Estimates for ideal, clean interfaces

| Compound | Theory | Remark | Work of separation [J/m²] |
|---|---|---|---|
| cubic ZnS (110) covered by cubic NdSe (100) | ML-estimated r²SCAN+rVV10 | this method failed a lab check: work of separation | 0.7 |
| monoclinic LaTaO$_{4}$ (100) covered by cubic TaC (100) | ML-estimated r²SCAN+rVV10 | this method failed a lab check: work of separation | 0.89 |